- As4Cu2Sr3Zn2 (No. 161), V_{As}, at the chemical potential limit most favorable to the defect: ML-r2SCAN with HSE06 band edges (remark: further charges may be stable) formation energy with Fermi level in mid gap 2.28 eV
- ErMoO4F (P21/c), Mn on Er's site, in the growth that favours it most: ML-r2SCAN with HSE06 band edges (remark: further charges may be stable) formation energy with Fermi level in mid gap 1.43 eV
- ScAsS3 (Pnma), Mg on Sc's site, in the growth that favours it most: ML-r2SCAN+rVV10 with HSE06 band edges (remark: further charges may be stable) formation energy with Fermi level in mid gap 0.64 eV
- Ca3ScN3 (P4/mmm), Sc vacancy, in the growth that favours it most: ML-r2SCAN with HSE06 band edges (remark: further charges may be stable) formation energy with Fermi level in mid gap 3.41 eV
- ordered Mg0.5Zn0.5O (No. 156), Na_{Zn}, at the chemical potential limit most favorable to the defect: ML-r2SCAN with HSE06 band edges (remark: further charges may be stable) formation energy with Fermi level in mid gap 0.95 eV
- Bi2O9Zr3 (No. 176), V_{Bi}, at the chemical potential limit most favorable to the defect: ML-r2SCAN with HSE06 band edges (remark: further charges may be stable) formation energy with Fermi level in mid gap 2.13 eV
- CaMnO7P2 (No. 2), Tb_{Ca}, at the chemical potential limit most favorable to the defect: ML-r2SCAN with HSE06 band edges (remark: further charges may be stable) formation energy with Fermi level in mid gap 0.59 eV
- GaSe5 (C2), F on Se's site, in the growth that favours it most: ML-r2SCAN+rVV10 with HSE06 band edges (remark: further charges may be stable) formation energy with Fermi level in mid gap 1.19 eV
- AgCs5Sb2 (No. 166), Sb_{Ag}, at the chemical potential limit most favorable to the defect: ML-r2SCAN+rVV10 with HSE06 band edges (remark: further charges may be stable) formation energy with Fermi level in mid gap 0.61 eV
- Cd3BeS4 (P-43m), Cl on S's site, in the growth that favours it most: ML-r2SCAN with HSE06 band edges (remark: further charges may be stable) formation energy with Fermi level in mid gap -0.08 eV
- Co2S3Sn3 (No. 148), V_{Co}, at the chemical potential limit most favorable to the defect: ML-r2SCAN+rVV10 with HSE06 band edges (remark: further charges may be stable) formation energy with Fermi level in mid gap 1.90 eV